1. hexagonal YSi2 (10-10) on an AlN (0001)A substrate, lattice match 3: ML-r2SCAN+rVV10 with HSE06 band edges (remark: this method failed a lab check) electron Schottky barrier 2.3 eV
2. a-W–Sb–Te (20 at.% W, 16 at.% Sb and 64 at.% Te): ML-r2SCAN with HSE06's shift (remark: a learned potential made the glass; this method failed a lab check) predicted Eg (Tauc) 1.0 eV
3. La8VP3Te4 (P222): ML-r2SCAN+rVV10 predicted band gap 0.0 eV
4. hexagonal Ge2MoW6 (P6/mmm): ML-DFT (r2SCAN) plasma energy 5.0 eV
5. V (110) on TaN-ended Ta2N (−12−11): ML-r2SCAN+rVV10 (remark: this method failed a lab check) separation work 4.7 J/m²
6. SbCu16In8Al7Se16S16 (P1): ML-r2SCAN, averaged at 300 K, over all directions direction-averaged hole mass 1.8 m₀
7. (10-10)-oriented hexagonal YLi3Si2O7 surface (P63/m): ML-DFT (r2SCAN) ionization potential 6.0 eV
8. (001)-oriented tetragonal RuIrP surface (P42/mmc): ML-DFT (r2SCAN) vacuum work function 5.1 eV
9. amorphous Co–Zr–Sc alloy (71 at.% Co, 21 at.% Zr and 8 at.% Sc): ML-DFT (r2SCAN) (remark: a learned potential made the glass) gravimetric density 7.7 g/cm3
10. CsAlPoTe (C2/c): ML-r2SCAN+rVV10 effective mass of electrons 0.3 m₀
11. BiMgO2F (P4mm): ML-DFT (r2SCAN) static dielectric constant 16
12. Mg4NiMn3O8 (R-3m), at 300 K: ML-r2SCAN+U κ_lat without phonon-isotope scattering 14 W m⁻¹ K⁻¹
13. orthorhombic La2Mg4Ga5PdAu16 (Immm): ML-DFT (r2SCAN) ΔEf -0.5 eV per atom
14. amorphous Ni–Ta–Zr–P alloy (70 at.% Ni, 10 at.% Ta, 7 at.% Zr and 13 at.% P): ML-DFT (r2SCAN) (remark: a learned potential made the glass) gravimetric density 9.5 g/cm3
15. Pd (111)/MoSe2 monolayer contact: ML-r2SCAN+rVV10 work per unit area to rigidly separate the interface 1.3 J/m²
16. (131)-oriented Fe2AlB2 MAB phase surface: ML-DFT (r2SCAN) surface formation energy 2.2 J/m²
17. Cu3YSe4 (Pmn21), (110) surface: ML-DFT (r2SCAN) vacuum work function 5.6 eV
18. (100)-oriented orthorhombic YCoAl surface (Pnma): ML-DFT (r2SCAN) surface formation energy 1.5 J/m²
19. hexagonal indium(III) arsenide (P63mc), Mo_As defect: ML-r2SCAN+rVV10 with HSE06 band edges (remark: further charges may be stable) (+/0) CTL above the VBM 0.2 eV
20. a-Zn–Ge–Se (10 at.% Zn, 29 at.% Ge and 61 at.% Se): ML-r2SCAN+rVV10 (remark: a learned potential made the glass) gravimetric density 4.4 g/cm3
21. (111)-oriented monoclinic Ba5ZnO6 surface (C2/m): ML-DFT (r2SCAN) surface formation energy 0.5 J/m²
22. amorphous Sr45Sb13Te33Se9: ML-r2SCAN+rVV10 (remark: a learned potential made the glass) gravimetric density 4.9 g/cm3
23. NiAl(110) on TiO2(101) (rutile structure): ML-r2SCAN+rVV10 with HSE06 band edges electron Schottky barrier 0.4 eV
24. (110)-oriented tetragonal B2BiP surface (I-42d): ML-DFT (r2SCAN) surface formation energy 1.0 J/m²